Estimates, from a fitted model

For each compound: ML-estimated electron work function [eV]; ML-estimated thermal conductivity k [W/m·K]; ML-estimated volume per atom [Å³]; ML-estimated incompressibility [GPa]
Ce3Si2 = 2.7, 1.42, 27, 52
GeP2Se6 [R3, rhombohedral] = 5.2, 1.45, 26, 18.8
S4Ta3 = 4.6, 3.47, 18.6, 112
Ti5.032Si2.668Ge0.02Al0.28 = 3.9, 10.0, 15.6, 136
Ba0.9Sr0.1B6.09 = 3.3, 22.7, 11.1, 149
MnO2Pd = 4.8, 36.9, 11.8, 153
Sb0.3Bi0.7 [R-3m, rhombohedral] = 4.4, 10.0, 34, 35.3
TlBi0.54Sb0.46Te2 = 4.8, 0.80, 33, 34.8
Ge0.92Ni0.08 = 4.7, 21.7, 18.6, 79
S8Sn6Tb = 4.7, 0.72, 24, 40.7
TlBi0.2Sb0.8Se2 [R-3m, rhombohedral] = 4.9, 0.57, 28, 38.3
B4.9895O0.8805Pr = 3.6, 34.4, 9.9, 183
P0.9O0.1 = 4.8, 4.42, 21, 24.9
K0.96Rb0.04 = 2.3, 71, 76, 3.31
Ag0.9Cu0.1 = 4.3, 337, 16.5, 108
N4Re3 = 5.2, 22.6, 10.8, 294
Co8K = 3.0, 27.7, 13.6, 108
Bi1.1Te4Sb0.9Pb = 5.1, 0.92, 33, 39.4
BrScTe = 4.9, 2.66, 30, 24.1
Ba2F5Na = 3.9, 2.06, 17.4, 51
Cs0.06Rb0.94BiSb2Se6 = 4.7, 0.457, 30, 22.9
BaP3 = 3.5, 1.96, 25, 40.2
Rb3YI6 [Fm-3m] = 3.9, 0.58, 48, 10.6
Y0.8Er0.2O0.91 [Fm-3m, cubic] = 2.9, 15.3, 15.0, 136